Surrogate-model predictions

Q: What does surrogate hybrid DFT (HSE06) give for a La–F defect pair (La_{Mo}–F_{S}) in 2H-molybdenum disulfide in No. 194?
A: The complex binding energy (F_{S}⁰ + La_{Mo}⁻ ⇌ (F_{S}-La_{Mo})⁻, > 0 is attractive) is 1.13 eV.

Q: What does surrogate hybrid DFT (HSE06) give for Ba on Si's site next to Sn on Si's site in α-quartz SiO2 in P3221?
A: The complex binding energy (Ba_{Si}⁺ + Sn_{Si}⁰ ⇌ (Ba_{Si}-Sn_{Si})⁺, > 0 is attractive) is 0.69 eV.

Task: estimate the ML-hybrid DFT (HSE06) result for a Mg–Lu defect pair (Mg_{C}–Lu_{C}) in 4H-silicon carbide in No. 186.
Answer: complex binding energy (Lu_{C}⁰ + Mg_{C}²⁻ ⇌ (Lu_{C}-Mg_{C})²⁻, > 0 is attractive) 1.04 eV

Q: What does ML-predicted hybrid DFT (HSE06) give for a K–Cl defect pair (K_{i}–Cl_{i}) in silicon?
A: The complex binding energy (Cl_{i}⁺ + K_{i}⁺ ⇌ (Cl_{i}-K_{i})²⁺, > 0 is attractive) is -0.02 eV.

Task: estimate the ML-predicted hybrid DFT (HSE06) result for a Ni–F defect pair (Ni_{Hf}–F_{O}) in m-hafnium oxide.
Answer: complex binding energy (Fermi level at the conduction band minimum, > 0 is attractive) 1.16 eV

Q: What does ML-hybrid DFT (HSE06) give for a vacancy–Cu defect pair (Va_{O}–Cu_{Ti}) in anatase titanium dioxide?
A: The complex binding energy (Fermi level at the conduction band minimum, > 0 is attractive) is 1.18 eV.

Q: What does estimated hybrid DFT (HSE06) give for a N–F defect pair (N_{i}–F_{N}) in gallium nitride?
A: The complex binding energy (F_{N}²⁺ + N_{i}⁰ ⇌ (F_{N}-N_{i})²⁺, > 0 is attractive) is 0.75 eV.

Q: What does surrogate hybrid DFT (HSE06) give for an Y–Cl defect pair (Y_{W}–Cl_{S}) in 2H-tungsten disulfide?
A: The complex binding energy (Cl_{S}⁺ + Y_{W}⁻ ⇌ (Cl_{S}-Y_{W})⁰, > 0 is attractive) is 1.13 eV.

Task: estimate the ML-hybrid DFT (HSE06) result for a Cl–Ta defect pair (Cl_{i}–Ta_{B}) in hexagonal boron nitride.
Answer: complex binding energy (Ta_{B}⁰ + Cl_{i}⁺ ⇌ (Ta_{B}-Cl_{i})⁺, > 0 is attractive) 2.48 eV